Surrogate-model predictions

wurtzite BeO (P63mc), B on Be's site next to interstitial Cu by estimated HSE (remark: shallow levels aren't counted) → (3−/4−) defect level above the top of the valence band 8.98 eV
Si-I, complex formed by a substitutional silver dopant and a substitutional zinc dopant by ML-HSE (remark: shallow levels aren't counted) → acceptor ionization energy (0/−) 0.42 eV
β-Si₃N₄, complex formed by a phosphorus dopant on a silicon site and a tin dopant on a silicon site by ML-predicted HSE (remark: shallow levels aren't counted) → (+/−) defect level above the top of the valence band 3.58 eV
C (Fd-3m), interstitial Cl next to interstitial O by ML-predicted HSE (remark: shallow levels aren't counted) → acceptor ionization energy (0/−) 3.02 eV
bixbyite Sc₂O₃, complex formed by an arsenic dopant on an oxygen site and a hafnium dopant on a scandium site by ML-estimated HSE (remark: shallow levels aren't counted) → (4+/3+) defect level above the top of the valence band 1.72 eV
2H-WSe2 (P63/mmc), Mg on W's site next to Re on W's site by surrogate HSE (remark: shallow levels aren't counted) → acceptor ionization energy (0/−) 0.29 eV
rocksalt MgO, complex formed by a selenium dopant on an oxygen site and copper in an interstitial position by ML-predicted HSE (remark: shallow levels aren't counted) → (+/−) defect level above the top of the valence band 5.72 eV
zincblende InP (F-43m, No. 216), complex formed by a fluorine dopant on a phosphorus site and a rhenium dopant on an indium site by ML-predicted HSE (remark: shallow levels aren't counted) → (+/0) defect level above the top of the valence band 0.96 eV
3C-SiC (F-43m), S on C's site next to interstitial Fe by ML-estimated HSE (remark: shallow levels aren't counted) → (2+/+) defect level above the top of the valence band 2.13 eV
theta-Al₂O₃, complex formed by an iron dopant on an aluminum site and a nitrogen dopant on an oxygen site by ML-estimated HSE (remark: shallow levels aren't counted) → acceptor ionization energy (0/−) 2.88 eV
HfZrO₄ (Pc, No. 7), complex formed by a phosphorus dopant on a zirconium site and potassium in an interstitial position, ordered alloy structure by ML-estimated HSE (remark: shallow levels aren't counted) → (0/2−) defect level above the top of the valence band 4.7 eV
wurtzite AlN (P6₃mc, No. 186), complex formed by a tin dopant on an aluminum site and a zirconium dopant on an aluminum site by ML-HSE (remark: shallow levels aren't counted) → (−/2−) defect level above the top of the valence band 5.36 eV
fluorite CaF₂, complex formed by a tellurium dopant on a fluorine site and a missing fluorine atom by ML-estimated HSE (remark: shallow levels aren't counted) → (+/0) defect level above the top of the valence band 3.78 eV
low quartz (SiO₂), complex formed by a lithium dopant on a silicon site and a magnesium dopant on a silicon site by surrogate HSE (remark: shallow levels aren't counted) → (4−/5−) defect level above the top of the valence band 5.62 eV
bixbyite In₂O₃ (Ia-3, No. 206), complex formed by a calcium dopant on an indium site and a rhenium dopant on an indium site by ML-predicted HSE (remark: shallow levels aren't counted) → (2+/+) defect level above the top of the valence band 2.26 eV
h-BN (P63/mmc), N on B's site next to a vacancy of B by ML-HSE (remark: shallow levels aren't counted) → (2−/3−) defect level above the top of the valence band 5.26 eV